# Estimates from a network trained on simulations

[ML-r2SCAN meta-GGA] Ta3Tc gate on a-HfO2 (remark: a learned potential made the glass): ideal work of separation with unrelaxed surfaces = 3.3 J/m^2
[ML-r2SCAN meta-GGA] largely disordered PdTi gate on a-ZrO2 (remark: a learned potential made the glass): ideal work of separation with unrelaxed surfaces = 4.1 J/m^2
[ML-r2SCAN meta-GGA] crystalline Os3W gate on a-HfO2, interfacial oxygen 4.5 nm⁻² (remark: a learned potential made the glass): ideal work of separation with unrelaxed surfaces = 2.3 J/m^2
[ML-r2SCAN meta-GGA] crystalline Ga3Mo on amorphous Al2O3 with 7 O/nm² between them (remark: a learned potential made the glass): ideal work of separation with unrelaxed surfaces = 2.0 J/m^2
[ML-r2SCAN meta-GGA] crystalline Ta3HfC4 gate on a-ZrO2 (remark: a learned potential made the glass): ideal work of separation with unrelaxed surfaces = 2.2 J/m^2
[ML-r2SCAN meta-GGA] Sc3Rh on amorphous HfSiO4 (remark: a learned potential made the glass): ideal work of separation with unrelaxed surfaces = 3.0 J/m^2
[ML-r2SCAN meta-GGA] BiRu gate on a-ZrO2 (remark: a learned potential made the glass): ideal work of separation with unrelaxed surfaces = 0.1 J/m^2
[ML-r2SCAN meta-GGA] largely disordered Au3Zr on amorphous Al2O3 with 4.5 O/nm² between them (remark: a learned potential made the glass): ideal work of separation with unrelaxed surfaces = 3.4 J/m^2
[ML-r2SCAN meta-GGA] Ta3Tl on amorphous ZrO2 (remark: a learned potential made the glass): ideal work of separation with unrelaxed surfaces = 1.5 J/m^2
[ML-r2SCAN meta-GGA] In3Ba on amorphous ZrO2 (remark: a learned potential made the glass): ideal work of separation with unrelaxed surfaces = 1.5 J/m^2
[ML-r2SCAN meta-GGA] crystalline ReTa gate on a-ZrO2 (remark: a learned potential made the glass): ideal work of separation with unrelaxed surfaces = 3.8 J/m^2
[ML-r2SCAN meta-GGA] largely disordered NiPb on amorphous Al2O3 (remark: a learned potential made the glass): ideal work of separation with unrelaxed surfaces = 0.3 J/m^2